Estimated by a model fitted to DFT

ScNi2(110) [Fd-3m]/Si(110) [Fd-3m] stack
functional: ML-r2SCAN+rVV10
remark: this method failed a lab check: work of separation
ideal work of separation: 4 J/m^2

Pm-3n Nb3Au(100) on Pm-3m TmAu(110)
functional: ML-r2SCAN+rVV10
ideal work of separation: 3.2 J/m^2

TiSi2(010) [Cmcm]/Y2Ti2O7(100) [Fd-3m] stack
functional: ML-r2SCAN+rVV10
remark: this method failed a lab check: work of separation
ideal work of separation: 1.6 J/m^2

ZrTe(10-10) [P-6m2]/SrMoO4(001) [I4_1/a] stack
functional: ML-r2SCAN+rVV10
remark: this method failed a lab check: work of separation
ideal work of separation: 0.4 J/m^2

Ir(111) deposited on MgF2(110)
functional: ML-r2SCAN+rVV10
remark: this method failed a lab check: a work of adhesion's change between two substrates
ideal work of separation: 0.6 J/m^2

Al(111) [Fm-3m]/ThIr5(0001) [P6/mmm] stack
functional: ML-r2SCAN+rVV10
ideal work of separation: 5.5 J/m^2

TaRu(110) [P4/mmm]/Y6WO12(10-11) [R-3] stack
functional: ML-r2SCAN+rVV10
remark: this method failed a lab check: work of separation
ideal work of separation: 2.6 J/m^2

In(001) [I4/mmm]/SrMoO4(001) [I4_1/a] stack
functional: ML-r2SCAN+rVV10
remark: this method failed a lab check: work of separation
ideal work of separation: 0.4 J/m^2

CrB4(001) [Pnnm]/Mg2PN3(100) [Cmc2_1] stack
functional: ML-r2SCAN+rVV10
remark: this method failed a lab check: work of separation
ideal work of separation: 1.9 J/m^2

CuPd(110) deposited on Re-terminated ReB2(0001)
functional: ML-r2SCAN+rVV10
remark: this method has passed no lab check, and failed one on pairs that react
ideal work of separation: 4.4 J/m^2

Fd-3m YPt2(111) on C2/m TaSb2(10-1)
functional: ML-r2SCAN+rVV10
ideal work of separation: 2.4 J/m^2

TaRu(110) [P4/mmm]/Sr2Sn(101) [Pnma] stack
functional: ML-r2SCAN+rVV10
remark: this method failed a lab check: work of separation
ideal work of separation: 2.3 J/m^2

BaO2(001) [I4/mmm]/LaCrO3(100) [Pnma] stack
functional: ML-r2SCAN+rVV10
ideal work of separation: 0.9 J/m^2

Zr(0001) on Ti-ended Ti2SnC(0001) (211 MAX structure)
functional: ML-r2SCAN+rVV10
remark: this method has passed no lab check, and failed one on pairs that react
ideal work of separation: 3.9 J/m^2

Al(111) on Zr-ended SrZrO3(101) (orthorhombic perovskite structure)
functional: ML-r2SCAN+rVV10
remark: this method failed a lab check: a work of adhesion's change between two substrates
ideal work of separation: 1.2 J/m^2

NiGe(101) [Pnma]/Y2Si2O7(110) [C2/m] stack
functional: ML-r2SCAN+rVV10
remark: this method failed a lab check: work of separation
ideal work of separation: 1.1 J/m^2